Estimated by a model fitted to DFT

formula  theory  remark  ideal work of separation [J/m²]
Fm-3m Co(100) on C2/m Nb2Se(001)  ML-predicted r²SCAN+rVV10  -  2.2
Sc5Ge3(0001)/TiTe2(0001) interface  ML-predicted r²SCAN+rVV10  -  1.68
Ni2In3(01-11)/K(110) interface  ML-predicted r²SCAN+rVV10  -  1
Nb2B3(010)/Ca3SnO(110) interface  ML-predicted r²SCAN+rVV10  this method failed a lab check: work of separation  1.32
SrF2(110)/InGaAs2(100) [zincblende (110)] interface  ML-predicted r²SCAN+rVV10  -  0.69
Sc(0001) on PdCoO2(01−12) (delafossite structure)  ML-predicted r²SCAN+rVV10  this method has passed no lab check, and failed one on pairs that react  4.17
TiSi(110)/Zr5Te6(11-20) interface  ML-predicted r²SCAN+rVV10  -  1.74
TiIr3(110)/Cr3C(011) interface  ML-predicted r²SCAN+rVV10  -  5.67
Cmcm NiB(010) on Pm-3m ThRh3(100)  ML-predicted r²SCAN+rVV10  -  5.16
Sr-terminated SrHfO3(010)–Ce(001) interface  ML-predicted r²SCAN+rVV10  this method failed a lab check: a work of adhesion's change between two substrates  1.28
WSi2(001)–Os(0001) interface  ML-predicted r²SCAN+rVV10  this method has passed no lab check, and failed one on pairs that react  4.66
Co2MnGe(100)/NaF(100) interface  ML-predicted r²SCAN+rVV10  this method failed a lab check: work of separation  0.61